trigonal Sc2C(0001)/cubic HfN(100) by ML-r2SCAN+rVV10 (remark: this method failed a lab check) -> work of separation 2.32 J/m²
Cu6 Eu1 Pt1 Rh2 Zn1 [Cmmm] by ML-r²SCAN -> plasma frequency 3.78 eV
Bi1 K1 O8 P2 [P-1] by ML-r²SCAN -> shear modulus 23.1 GPa
AlP/In0.625Al0.375As on InP(001) by ML-HSE06 + spin-orbit coupling (remark: this method failed a lab check) -> hole barrier from the first layer into the second -0.45 eV
2H ε-GaSe, As incorporated on the Se sublattice, in the growth that favours it most by ML-r2SCAN+rVV10 with HSE06 band edges (remark: further charges may be stable) -> formation energy with Fermi level in mid gap 0.43 eV
Ca3BaPdO6 [R-3c], at 300 K by ML-r²SCAN -> isotopically pure lattice thermal conductivity 3.07 W/(m K)
I41/amd Mo2N(100) on P-3m1 Nd2O3(0001) by ML-r2SCAN+rVV10 (remark: this method failed a lab check) -> work of separation 1.69 J/m²
amorphous SiO2/HfO2 with a mixed-oxide dipole layer (75% Ba, 25% Yb) by ML-r²SCAN (remark: a learned potential made the glass; this method failed a lab check; the HfO2 is largely crystalline) -> threshold shift -1.164 V
Co1 Mg6 Te7 [R-3] by ML-r2SCAN, quasi-harmonic to first order -> mean linear thermal expansion at 300 K by r2SCAN 17.5 10⁻⁶/K
TiSc in contact with amorphous Al2O3 by ML-r²SCAN (remark: a learned potential made the glass) -> unrelaxed work of separation 4.41 J/m²
Cu1 O3 Ti1 [R-3], Cu vacancy (Va(Cu)) diffusion, ion charge: 1, path: the easiest by ML-HSE06 on a learned potential's paths -> migration barrier 1.11 eV
AgW in contact with amorphous Al2O3, with 2 O/nm² at the interface by ML-r²SCAN (remark: a learned potential made the glass; this method failed a lab check) -> effective work function 4.41 eV
Al1 Ge1 O3 [P-31m], F incorporated on the O sublattice by ML-r2SCAN with HSE06 band edges (remark: further charges may be stable) -> transition level above valence band (0/-1) 3.76 eV
Cu1 Fe1 O5 Y2 [Pmn2_1] by ML-r2SCAN+U -> bulk modulus 140 GPa
Ir5 Sr1 Ti2 V15 [P4/mmm] by ML-r²SCAN -> estimated band gap 0.00 eV
a-Al36.4Zn4.5O59.1 by ML-r2SCAN with HSE06's shift (remark: a learned potential made the glass; this method failed a lab check) -> estimated Tauc gap 4.89 eV